Approximate values: calculated results with some random noise added.

The entry for R-3m TlErS2(0001) on I-42d MgSiAs2(110) (remark: 4f levels left out) records the approximate r2SCAN+rVV10 with HSE06 band edges conduction offset (film less substrate) as 1.54 eV.
In the case of Al on C's site next to As on C's site in C (Fd-3m), the binding energy (positive if they attract) (Fermi level at mid-gap) from approximate HSE06 is about -0.28 eV.
Checked the approximate r2SCAN+rVV10 with HSE06 band edges electron barrier from the lower sheet into the upper for SrFI/Bi2Te3 bilayer and got 2.8 eV.
Q: What is the approximate r2SCAN+rVV10 with HSE06 band edges electron barrier from the lower sheet into the upper for MoSi2N4/MoSSe bilayer? A: -0.12 eV.
The approximate r2SCAN+rVV10 with HSE06 band edges result for the conduction offset (film less substrate) of P-3m1 SrMg2As2(0001) on I4/mcm TlSe(110) is about 1.10 eV.
With exchange and correlation described by approximate r²SCAN, the segregation energy per defect for a Σ5(310) grain boundary in W with Si in hole 1 and C in hole 3 is -1.18 eV.
If approximate HSE06 is used for the (Au_{Si} + Va_{Si}) complex in diamond cubic silicon (Fd-3m), the resulting binding energy (positive if they attract) (between neutral defects) is 3.02 eV.
Question: For the Y(0001)–1L-ZrSe2 interface, what is the unrelaxed work of separation in approximate r2SCAN+rVV10? Answer: about 2.22 J/m².
The approximate HSE06 with spin–orbit coupling data give the hole barrier from the first layer into the second for the junction between AlGaSb (Al fraction 0.75) and InGaSb (In fraction 0.0625) on a (001) InAs substrate as -0.32 eV.
The segregation energy per defect for a Σ27(115) grain boundary in Cu with C in hole 1 and C for its roomy atom and its tight atom taken out, according to approximate r2SCAN (Ansatz, relaxing), is about -1.52 eV.
The table lists the approximate r²SCAN segregation energy (from the interior of Si) for an interstitial copper impurity at the film-substrate interface of Si0.75Ge0.25 on Si(110) (1.19×10¹⁴ atoms/cm²) (remark: the alloy is an ordered stand-in) as -0.02 eV.
